Estimated by a model fitted to DFT

ML-predicted r2SCAN gives Mo on Si moving with a neighbouring V_Si in TiSi2 [Fddd] (C54) a migration energy of 1.7 eV.
ML-predicted HSE06 gives a vacancy on the Hf sublattice with the In-on-Hf substitution as its nearest neighbour in monoclinic HfO2 (remark: shallow levels aren't counted) a (-1/-3) level measured from the valence band maximum of 2.12 eV.
ML-predicted HSE06 predicts that the Be_Si substitutional defect immediately neighbouring an interstitial O atom in quartz (SiO2) [P3221] has a neutral complex dissociation energy of 2.77 eV.
ML-HSE06 predicts that F on the C site next to a Mg atom occupying a Si site in 4H-SiC [P63mc] has a pair binding energy for a Fermi level at the valence band's top of 2.17 eV.
ML-predicted HSE06 gives C occupying one Zr site with Cu at a site normally held by Zr as its nearest neighbour in monoclinic ZrO2 a fixed-charge binding energy (q = 0) of 1.34 eV.
surrogate HSE06 gives K substituting for Ga next to a Li atom at an interstitial site in β-Ga2O3 (remark: shallow levels aren't counted) a +2/+1 thermodynamic level (from VBM) of 0.36 eV.
ML-predicted HSE06 predicts that a nearest-neighbor pair of Na in place of one Sn atom and Al at a Sn site in α-SnO has a charge-neutral pair binding energy of 0.64 eV.
ML-predicted HSE06 gives the first-neighbour pair formed by La substituting for Zr and Zn occupying one Zr site in Hf0.5Zr0.5O2 in hafnia's polar orthorhombic form, with Hf and Zr in alternate (001) planes a charge-conserving binding energy for La_Zr(-1) + Zn_Zr(0) → La_Zr–Zn_Zr(-1) of 0.93 eV.
ML-estimated HSE06 predicts that a nearest-neighbor pair of a Zn atom occupying a Si site and Ni in place of one Si atom in c-Si has a fixed-charge binding energy for Ni_Si(0) + Zn_Si(-2) → Ni_Si–Zn_Si(-2) of 0.83 eV.
ML-estimated HSE06 gives interstitial manganese beside an extra, interstitial lithium atom in germanium a charge-conserving binding energy for Li_i(+1) + Mn_i(0) → Li_i–Mn_i(+1) of 0.3 eV.
ML-estimated HSE06 predicts that Y on the Hf site paired with a vacant Si site in HfSiO4 [I41/amd] (remark: shallow levels aren't counted) has a transition level above valence band (-1/-2) of 2.55 eV.
ML-estimated HSE06 predicts that substitutional Y on the In sublattice next to an extra, interstitial Ni atom in c-In2O3 has a pair binding energy at total charge 0 of 0.1 eV.
ML-predicted HSE06 gives silicon replacing an aluminum atom beside sodium substituting for aluminum in wurtzite AlN a binding energy (positive if they attract) (Na_Al(-2) + Si_Al(+1) → Na_Al–Si_Al(-1)) of 1.24 eV.
ML-estimated r2SCAN predicts that W_Ru with a neighbouring V_Ru in Ru (hcp) has a kinetic barrier to long-range diffusion of 2.49 eV.
ML-r2SCAN gives diffusing Pd interstitials [+2] in diamond a kinetic barrier to long-range diffusion of 2.71 eV.
surrogate HSE06 gives Zr in place of one Mg atom next to a vacant O site in MgO [Fm-3m] a binding energy (positive if they attract) (Fermi level at the conduction band's bottom) of 1.02 eV.
ML-estimated HSE06 predicts that Fe on the Mo site paired with a Ti_Mo substitution in 2H-MoS2 has a pair binding energy (Fe_Mo(0) + Ti_Mo(0) → Fe_Mo–Ti_Mo(0)) of -0.02 eV.
ML-estimated HSE06 gives Cl in place of one S atom paired with a Sc_Zn substitution in zinc-blende ZnS (remark: shallow levels aren't counted) a transition level above valence band (+1/0) of 2.56 eV.
ML-predicted r2SCAN gives Se migration by the interstitial mechanism in BeO [P63mc] (wurtzite, charge 0) a migration energy of 1.44 eV.
surrogate HSE06 gives Zn replacing a B atom next to interstitial Li in cubic BN a fixed-charge binding energy for Zn_B(0) + Li_i(+1) → Zn_B–Li_i(+1) of 0.68 eV.
estimated r2SCAN gives Pd migration by the interstitial mechanism in GaAs [F-43m] (zinc-blende, charge +1) a diffusion barrier of 0.25 eV.
ML-predicted r2SCAN gives Ni on interstitial sites in the +1 charge state in ZnO [P63mc] (wurtzite) an energy barrier for diffusion (excluding formation) of 0.46 eV.
estimated r2SCAN gives Sn_Cd bound to a nearest-neighbour Cd vacancy in the 0 charge state in CdTe [F-43m] (zinc-blende) a migration enthalpy of 1.44 eV.
ML-estimated HSE06 gives Al on Y's site next to Mo on Y's site in bixbyite Y2O3 (remark: shallow levels aren't counted) a (+1/0) level measured from the valence band maximum of 4.03 eV.